## NbSb2 (001) on BaSrTi2O6 (110) [perovskite (100)]
ML-r²SCAN+rVV10 results
remark: this method failed a lab check
interface separation energy: 2.03 J m-2

## PdCoO2 (01-15) on GdVO4 (110)
ML-r²SCAN+rVV10 results
remark: this method failed a lab check
interface separation energy: 1.28 J m-2

## I4/mmm Ba4Sb2O(001) on Fm-3m LiF(100)
ML-r²SCAN+rVV10 results
remark: this method failed a lab check
interface separation energy: 0.32 J m-2

## ScN (100) on BiFeO3 (11-20)
ML-r²SCAN+rVV10 results
remark: this method failed a lab check
interface separation energy: 1.52 J m-2